Calculated results with some random noise added

At the approximate HSE06 level, Al on Ge's site next to interstitial H in argutite (GeO2) shows a binding energy, neutral complex from neutral partners of 3.69 eV.